Values estimated by a neural network for real and hypothetical materials (not first-principles results)

crystal & space group & theory & remark & ω$_{max}$(Γ) [cm^-1] \\
\hline
As$_{2}$Ga$_{3}$Ni$_{6}$Y$_{3}$Zn$_{2}$ & No. 156 & ML-r2SCAN meta-GGA & without LO-TO splitting & 279 \\
O$_{8}$V$_{3}$Zn$_{2}$ & No. 60 & ML-r2SCAN+U & without LO-TO splitting & 791 \\
CaMoO4 & P2/c & ML-HSE06 hybrid DFT & without LO-TO splitting & 927 \\
LiN$_{6}$O$_{15}$Sb & No. 1 & ML-r2SCAN meta-GGA & without LO-TO splitting & 1703 \\
Rb2PbTe2 & C2221 & ML-r2SCAN meta-GGA & without LO-TO splitting & 135 \\
C8H16N2O6Zn & P21/c & ML-r2SCAN+rVV10 & without LO-TO splitting & 3363 \\
Cl$_{2}$O$_{6}$Se$_{2}$Sr$_{2}$Zn & No. 14 & ML-r2SCAN+U & without LO-TO splitting & 826 \\
AcK$_{2}$Te$_{4}$Y & No. 10 & ML-r2SCAN+rVV10 & without LO-TO splitting & 159 \\
MnCu2GeTe2Se2 & Imm2 & ML-r2SCAN meta-GGA & without LO-TO splitting & 242 \\
ordered CdSe$_{0.5}$S$_{0.5}$ & No. 156 & ML-HSEsol & without LO-TO splitting & 274 \\
SrCa(O2)2 & P2/c & ML-r2SCAN meta-GGA & without LO-TO splitting & 919 \\
Sr3Au2Ge3O12 & Ia-3d & ML-r2SCAN meta-GGA & without LO-TO splitting & 779 \\
Ba3SrMn8As8 & I4/mmm & ML-r2SCAN meta-GGA & without LO-TO splitting & 249 \\
Ag3CaFe2(PO4)3 & C2/c & ML-r2SCAN+U & without LO-TO splitting & 1096 \\
CdLiNbO$_{6}$Ti & No. 7 & ML-HSE06 hybrid DFT & without LO-TO splitting & 872 \\
KO$_{11}$V$_{6}$ & No. 4 & ML-r2SCAN+U & without LO-TO splitting & 736 \\
O$_{3}$SiZn & No. 62 & ML-r2SCANh & without LO-TO splitting & 861 \\
Ba$_{7}$Hf$_{2}$O$_{21}$Ta$_{4}$ & No. 64 & ML-r2SCAN meta-GGA & without LO-TO splitting & 878 \\
ErHOSe & No. 62 & ML-r2SCAN+rVV10 & without LO-TO splitting & 3302 \\
CaMgS2 & P4/mmm & ML-r2SCAN meta-GGA & without LO-TO splitting & 280 \\
GeIn$_{12}$Sb$_{6}$Si$_{2}$Te$_{3}$ & No. 3 & ML-r2SCAN+rVV10 & without LO-TO splitting & 359 \\
GaHfO$_{5}$Sc & No. 62 & ML-r2SCAN0 & without LO-TO splitting & 855 \\
Fe2SiS3 & P-1 & ML-r2SCAN meta-GGA & without LO-TO splitting & 533 \\
Bi12PbO20 & I23 & ML-r2SCAN meta-GGA & without LO-TO splitting & 640 \\
CaHg$_{3}$Mn$_{4}$O$_{12}$ & No. 204 & ML-r2SCAN+U & without LO-TO splitting & 650 \\
Ca$_{2}$GeHg & No. 225 & ML-r2SCAN meta-GGA & without LO-TO splitting & 191 \\
Ag$_{2}$S & No. 63 & ML-r2SCAN meta-GGA & without LO-TO splitting & 291 \\
BaLi$_{9}$Ta$_{3}$Te$_{13}$ & No. 62 & ML-HSEsol & without LO-TO splitting & 384 \\
Rh2SO6 & Pbcn & ML-HSE06 hybrid DFT & without LO-TO splitting & 989 \\
C$_{6}$H$_{4}$KBr$_{3}$O$_{3}$S & No. 19 & ML-r2SCAN+rVV10 & without LO-TO splitting & 2949 \\
F$_{14}$H$_{2}$HgSb$_{2}$ & No. 2 & ML-r2SCAN+rVV10 & without LO-TO splitting & 2980 \\
HoVSi$_4$ & Pbam & ML-r2SCAN meta-GGA & without LO-TO splitting & 460 \\